Surrogate-model predictions

We ran ML-estimated r2SCAN+rVV10 on inverse perovskite Ti3InN(110)/tetragonal CoPt(001) and found that its interface separation energy is 5.08 J/m^2. When cubic FeNi3(110)/trigonal SiO2(10-11) is calculated with ML-estimated r2SCAN+rVV10 (remark: this method failed a lab check: work of separation), the interface separation energy is 2.29 J/m^2. When P-6m2 WN(0001) on Pm-3m CsPbBr3(100) is calculated with ML-estimated r2SCAN+rVV10 (remark: this method failed a lab check: work of separation), the interface separation energy is 1.18 J/m^2. When hexagonal Zr(10-11)/cubic BAs(111)A is calculated with ML-estimated r2SCAN+rVV10 (remark: this method failed a lab check: work of separation), the interface separation energy is 4.44 J/m^2. We ran ML-estimated r2SCAN+rVV10 on P63/mmc PdTe(10-10) on P63/mmc C(0001) and found that its interface separation energy is 0.33 J/m^2. We ran ML-estimated r2SCAN+rVV10 on the VSi-terminated V3Si(001) (A15 structure)/Al(111) interface (remark: this method has passed no lab check, and failed one on pairs that react) and found that its work of interfacial separation per unit area is 3.25 J/m^2. We ran ML-estimated r2SCAN+rVV10 on cubic ScB12(100)/face-centered cubic Pt(100) and found that its interface separation energy is 4.8 J/m^2. When R-3m Bi(01-12) on Fm-3m Pd(100) is calculated with ML-estimated r2SCAN+rVV10, the interface separation energy is 2.7 J/m^2. When Fdd2 PtF4(110) on Pc Ag2ZnSiO4(010) is calculated with ML-estimated r2SCAN+rVV10, the interface separation energy is 1.49 J/m^2. We ran ML-estimated r2SCAN+rVV10 on hexagonal Co(10-10)/orthorhombic V2B3(111) and found that its interface separation energy is 3.95 J/m^2. We ran ML-estimated r2SCAN+rVV10 on orthorhombic Ti6Ge5(010)/rhombohedral RbDyO2(10-14) (remark: this method failed a lab check: work of separation) and found that its interface separation energy is 1.28 J/m^2. When the LaOCl(001) (matlockite structure)/Zr(0001) interface is calculated with ML-estimated r2SCAN+rVV10 (remark: this method failed a lab check: a work of adhesion's change between two substrates), the work of interfacial separation per unit area is 0.9 J/m^2. When TaN(11-20) [P-62m]/tetragonal Ti5Si4(001) is calculated with ML-estimated r2SCAN+rVV10, the interface separation energy is 3.29 J/m^2. We ran ML-estimated r2SCAN+rVV10 on trigonal Te(10-10)/tetragonal Ba2ZnN2(001) and found that its interface separation energy is 0.65 J/m^2. When cubic TbHg(110)/layered hexagonal MgMoN2(10-10) is calculated with ML-estimated r2SCAN+rVV10 (remark: this method failed a lab check: work of separation), the interface separation energy is 2.06 J/m^2. When hexagonal TiB2(10-12)/tetragonal BiOCl(001) is calculated with ML-estimated r2SCAN+rVV10 (remark: this method failed a lab check: work of separation), the interface separation energy is 1.59 J/m^2.